| crystal | symmetry | functional | transverse sound speed [km/s] |
|---|---|---|---|
| La8Rh5Cu | I-4 | ML-r2SCAN | 1.40 |
| trigonal Al2Au3Mn | P-3m1, no. 164 | ML-r2SCAN | 1.49 |
| rhombohedral AlIn2Ni4Sr | R-3m, no. 166 | ML-r2SCAN | 2.23 |
| rhombohedral V2Mn3Sr12B6S18O10 | R3m, no. 160 | ML-r2SCAN+U | 2.95 |
| orthorhombic Sn2ZnAu | Cmcm, no. 63 | ML-r2SCAN | 1.30 |
| monoclinic HfCoGe2 | P21/m, no. 11 | ML-r2SCAN | 2.54 |
| trigonal CaTlSbI6 | P312, no. 149 | ML-r2SCAN+rVV10 | 1.168 |
| MoVB4 | P6/mmm | ML-r2SCAN | 5.93 |
| Sr4TaVO8 | P-1 | ML-r2SCAN+U | 3.46 |
| hexagonal Ga3Mg6Nb2 | P-62m, no. 189 | ML-r2SCAN | 3.06 |
| tetragonal BiLi3Te | I4/mmm, no. 139 | ML-r2SCAN+rVV10 | 1.79 |
| tetragonal NbTa8 | I4/mmm, no. 139 | ML-r2SCAN | 1.99 |